A fitted model's guesses for possibly hypothetical materials (not first-principles results):

- AlₓGa₁₋ₓAs (x = 0.5625)/In₀.₇₅Ga₀.₂₅As₀.₈₇₅P₀.₁₂₅ heterojunction (substrate: GaAs(001)): ML-HSE06 + SOC (remark: this method failed a lab check) electron barrier from the first layer into the second -0.84 eV
- a-ZrO₂ with a Co₃Al overlayer, with 2 interfacial O atoms per nm²: ML-r2SCAN (remark: a learned potential made the glass; this method failed a lab check) effective work function 4.23 eV
- Al [Fm-3m], dilute Pt solute: ML-r2SCAN heat of solution from its element -2.11 eV
- AlAs₁₋ₓSbₓ (x = 0.5)/In₀.₇₅Ga₀.₂₅As₀.₈₇₅P₀.₁₂₅ heterojunction (substrate: InP(001)): ML-HSE06 + SOC (remark: this method failed a lab check) hole barrier from the first layer into the second -0.03 eV
- Co3Ir2Zn2Ga4 [P-3m1]: ML-r2SCAN shear modulus 60 GPa
- Ge/AlₓGa₁₋ₓAs (x = 0.6875) heterojunction (substrate: AlAs₀.₈₇₅Sb₀.₁₂₅(110)): ML-HSE06 + SOC (remark: this method failed a lab check) hole barrier from the first layer into the second 1.03 eV
- amorphous Co₆₂Fe₂₇B₁₁: ML-r2SCAN (remark: a learned potential made the glass) formation energy 0.05 eV/atom
- sodium uranium molybdenum oxide Na₆U₂Mo₄O₂₁ [P1̄]: ML-r2SCAN estimated band gap 2.55 eV
- Er3Si5 on GaP(110): ML-r2SCAN interface energy -0.09 J/m²
- Fe3 Nb2 Ru2 Sc3 Si5(010) surface [Imm2]: ML-PBEsol surface energy 2.25 J/m²
- interface between a-Sc₀.₇Nb₀.₃O₁.₈ and 4H-SiC: ML-r²SCAN with hybrid band edges (remark: a learned potential made the glass; this method failed a lab check) electron barrier 0.02 eV
- calcium niobium gallium sulfide Ca₂NbGaS₅ [Cmc2₁]: ML-r2SCAN mean electron effective mass 0.85 electron masses
- Sr-Au compound Sr₃Au₂ [R3̄], Sr diffusing interstitially, path: the easiest: ML-r²SCAN on a learned potential's paths migration barrier 0.26 eV
- cubic Laves phase ThMg₂: ML-PBEsol resistivity at 300 K 55 μΩ cm
- silver niobium oxide AgNbO₃ [P3₁]: ML-PBE0 formation energy -1.98 eV per atom
- Cu4TiSe4 [P-43m], F on Se's site, in the growth that favours it most: ML-r²SCAN+rVV10 with HSE06 band edges (remark: further charges may be stable) formation energy with Fermi level in mid gap 2.23 eV